Q: What does ML-r2SCAN give for Ga8HfTa (P-4n2)?
A: The product of resistivity and electron mean free path along the most favourable axis is 18 ×10⁻¹⁶ Ω m².

Task: estimate the ML-r2SCAN result for Cu2Nd6Se20Ta6Th (P6322).
Answer: product of resistivity and electron mean free path along the most favourable axis 41 ×10⁻¹⁶ Ω m²

Task: estimate the ML-r2SCAN result for Ca2Mg7Zn12 (P-6).
Answer: product of resistivity and electron mean free path along the most favourable axis 11 ×10⁻¹⁶ Ω m²

Q: What does ML-r2SCAN give for HfTiNb6 (Cmmm)?
A: The product of resistivity and electron mean free path along the most favourable axis is 5.2 ×10⁻¹⁶ Ω m².

Q: What does ML-r2SCAN give for SrSnGe (P3m1)?
A: The product of resistivity and electron mean free path along the most favourable axis is 202 ×10⁻¹⁶ Ω m².

Q: What does ML-r2SCAN give for Au2In3Nb3 (P4mm)?
A: The product of resistivity and electron mean free path along the most favourable axis is 13 ×10⁻¹⁶ Ω m².

Task: estimate the ML-r2SCAN result for CuP4Y5 (R-3m).
Answer: product of resistivity and electron mean free path along the most favourable axis 23 ×10⁻¹⁶ Ω m²

Q: What does ML-r2SCAN give for Au5Mn7Pt14Zn21 (P4/n)?
A: The product of resistivity and electron mean free path along the most favourable axis is 15 ×10⁻¹⁶ Ω m².